Estimates, from a fitted model

# ML-estimated forbidden gap [electron volts]; ML-estimated melting point [K]; ML-estimated rigidity [GPa]; ML-estimated modulus of elasticity [GPa]
Cd₀.₉₉Ni₀.₀₁S 2.47 1668 17.3 47.4
Li₂NiBr₄ 2.98 806 12.0 30.8
FeAg₂GeS₄ 1.91 1101 20.0 55
K₃Sb₃(BO₆)₂ (P6̄2m, No. 189) 3.83 1452 49.1 127
La₁₀S₁₄O 2.81 1924 32.6 85
K₂SiGe₃P₆ 1.50 1084 21.9 55
Sb₂S₅ (antimony pentasulfide) 1.91 681 13.3 31.0
Na3ZnN0.2B4.8O10 3.30 1063 25.5 64